1L WSSe (Se side down)/Zn(10-10) | ML-r²SCAN+rVV10 with HSE06 band edges (remark: this method failed a lab check) | electron barrier 1.0 eV
1L MoTe<sub>2</sub>/1T-TaSe<sub>2</sub> | ML-r²SCAN+rVV10 with HSE06 band edges (remark: this method failed a lab check) | electron barrier 1.1 eV
1L MoS<sub>2</sub>/Ga(010) | ML-r²SCAN+rVV10 with HSE06 band edges (remark: this method failed a lab check) | electron barrier 0.5 eV
1L PtS<sub>2</sub>/Ru(0001) | ML-r²SCAN+rVV10 with HSE06 band edges (remark: this method failed a lab check) | electron barrier 1.3 eV
monolayer ZrNCl on ZrC(100) | ML-r²SCAN+rVV10 with HSE06 band edges (remark: this method failed a lab check) | electron barrier 0.1 eV
monolayer WS2 on Zr(0001) | ML-r²SCAN+rVV10 with HSE06 band edges (remark: this method failed a lab check) | electron barrier 0.8 eV
monolayer WSSe (Se side down) on Cu(111) | ML-r²SCAN+rVV10 with HSE06 band edges (remark: this method failed a lab check) | electron barrier 0.8 eV
1L Bi<sub>2</sub>Se<sub>3</sub>/VTe<sub>2</sub> | ML-r²SCAN+rVV10 with HSE06 band edges (remark: this method failed a lab check) | electron barrier -0.4 eV
1L MoSSe (Se side down)/Rh(111) | ML-r²SCAN+rVV10 with HSE06 band edges (remark: this method failed a lab check) | electron barrier 1.1 eV
monolayer GaS on Cu(111) | ML-r²SCAN+rVV10 with HSE06 band edges (remark: this method failed a lab check) | electron barrier 0.6 eV
1L SnSe<sub>2</sub>/ZrSiSe | ML-r²SCAN+rVV10 with HSE06 band edges (remark: this method failed a lab check) | electron barrier 0.2 eV
1L BiOBr/ZrC(100) | ML-r²SCAN+rVV10 with HSE06 band edges (remark: this method failed a lab check) | electron barrier -0.5 eV
1L PtSe<sub>2</sub>/NbN(100) | ML-r²SCAN+rVV10 with HSE06 band edges (remark: this method failed a lab check) | electron barrier 0.7 eV
1L MoSSe (S side down)/IrTe<sub>2</sub> | ML-r²SCAN+rVV10 with HSE06 band edges (remark: this method failed a lab check) | electron barrier 0.6 eV
1L InSe/Ti(11-20) | ML-r²SCAN+rVV10 with HSE06 band edges (remark: this method failed a lab check) | electron barrier 1.0 eV
1L MoSi<sub>2</sub>N<sub>4</sub>/Cd(10-10) | ML-r²SCAN+rVV10 with HSE06 band edges (remark: this method failed a lab check) | electron barrier 0.3 eV